Surrogate-model predictions

Calculations on tetragonal TbPO<sub>4</sub>(100) with a trigonal Zr<sub>5</sub>Te<sub>6</sub>(10-10) overlayer with ML-predicted r2SCAN+rVV10 (remark: this method failed a lab check: work of separation) yield a work of separation W<sub>sep</sub> of 0.67 J/m².
Calculations on orthorhombic Nb<sub>2</sub>C(100) with a tetragonal Ta<sub>2</sub>Se(001) overlayer with ML-predicted r2SCAN+rVV10 yield a work of separation W<sub>sep</sub> of 1.85 J/m².
With ML-predicted r2SCAN+rVV10, we obtain for I41/amd ScVO4(101) on I4/mcm TlInTe2(110) a work of separation W<sub>sep</sub> of 0.56 J/m².
Calculations on cubic CdTe(100) with a cubic Fe<sub>4</sub>N(111) overlayer with ML-predicted r2SCAN+rVV10 (remark: this method failed a lab check: work of separation) yield a work of separation W<sub>sep</sub> of 1.76 J/m².
With ML-predicted r2SCAN+rVV10, we obtain for cubic LaPd<sub>3</sub>(110) with a tetragonal Nb<sub>3</sub>Si(110) overlayer a work of separation W<sub>sep</sub> of 3.9 J/m².
Calculations on orthorhombic CaSnO<sub>3</sub>(001) with a cubic MgAl<sub>2</sub>O<sub>4</sub>(110) overlayer with ML-predicted r2SCAN+rVV10 yield a work of separation W<sub>sep</sub> of 2.68 J/m².
With ML-predicted r2SCAN+rVV10, we obtain for F-43m NiMnSb(111) on P63/mmc Pr(0001) a work of separation W<sub>sep</sub> of 2.34 J/m².
Calculations on hexagonal MnAs(10-10) with a tetragonal YSi<sub>2</sub>(001) overlayer with ML-predicted r2SCAN+rVV10 yield a work of separation W<sub>sep</sub> of 1.56 J/m².
With ML-predicted r2SCAN+rVV10, we obtain for tetragonal Pd<sub>4</sub>S(100) with a tetragonal MoO<sub>2</sub>(101) overlayer a work of separation W<sub>sep</sub> of 2.35 J/m².
Calculations on cubic CdSe(110) with a monoclinic TaSe<sub>3</sub>(001) overlayer with ML-predicted r2SCAN+rVV10 (remark: this method failed a lab check: work of separation) yield a work of separation W<sub>sep</sub> of 0.3 J/m².
Calculations on RuAl(110) bonded to Sc<sub>2</sub>O<sub>3</sub>(110) with ML-predicted r2SCAN+rVV10 (remark: this method failed a lab check: a work of adhesion's change between two substrates) yield a work of separation W<sub>sep</sub> of 1.36 J/m².
Calculations on trigonal ZrS<sub>2</sub>(0001) with a cubic MgPd(110) overlayer with ML-predicted r2SCAN+rVV10 (remark: this method failed a lab check: work of separation) yield a work of separation W<sub>sep</sub> of 1.19 J/m².